# Learned estimates of DFT results for materials that may not exist (not calculations)

Cr at the In position (Cr_In) in indium(III) arsenide (space group F4̄3m) was studied in ML-r2SCAN+rVV10 with HSE06 band edges (remark: further charges may be stable), where its ε(0/−) − Ev equals 0.50 eV.
Within ML-r2SCAN meta-GGA, Sc on AlGaAs2(001) is found to have an interface energy of -2.52 J m-2.
Within ML-HSE06 on a learned potential's paths, vacancy-mediated O self-diffusion in Al₃BiO₈Ti (space group P6₃/mmc) (ion charge: -2, path: the easiest) is found to have a migration barrier of 1.21 eV.
Within ML-r2SCAN+rVV10 with HSE06 band edges, the orthorhombic platinum dioxide (010)/cubic boron arsenide (111)A interface, lattice match 2 is found to have a valence band step from BAs to PtO₂ of -0.62 eV.
The (11̄0) surface of Bi₃PSi₂Ti₆Zr₁₂ (space group P1) was studied in ML-r2SCAN meta-GGA, where its electron work function equals 3.54 eV.
AsBaPd (space group P6₃/mmc) was studied in ML-r2SCAN meta-GGA, where its E_f equals -1.06 eV atom⁻¹.
Within ML-r2SCAN meta-GGA, the MgEr/AlGaAs₂ (001) contact is found to have an interface energy of -1.55 J m-2.
O at the F position (O_F) in F₃InMg (space group Pm3̄m) was studied in ML-DD-RSH-CAM (remark: further charges may be stable), where its ε(0/−) − Ev equals 1.94 eV.
A neutral Ge vacancy in MnGe53 (space group F-43m) (Ge-rich) was studied in ML-r2SCAN meta-GGA, where its E_form equals 1.88 eV.
Within ML-r2SCAN meta-GGA, Co₄Ga₃In₂Mg₈Y₂ (space group Cmmm) is found to have a ħω_p of 2.53 eV.
Within ML-r2SCAN meta-GGA, the (103) surface of BSn2Se (space group P4/nmm) is found to have a surface formation energy of 0.28 J m-2.
Within ML-r2SCAN meta-GGA, a niobium-tin/zirconia stack (remark: a learned potential made the glass; this method failed a lab check) is found to have an effective work function of 4.06 eV.
C₁₃H₁₃ClN₂OS (space group P1̄) was studied in ML-r2SCAN meta-GGA, where its electronic part of the relative permittivity at the r²SCAN level equals 3.04.
Within ML-r2SCAN meta-GGA, Be3Al2P4 (space group I-42m) is found to have a B0 of 92 GPa.
Bi₂KO₆V (space group Cc) was studied in ML-r2SCAN+rVV10, where its B0 equals 45.8 GPa.
Ho at the Zn position (Ho_Zn) in ordered ZnTe₀.₁₂₅Se₀.₈₇₅ (space group F4̄3m) was studied in ML-HSE06 hybrid DFT (remark: further charges may be stable; 4f levels left out), where its ε(+/0) − Ev equals 2.11 eV.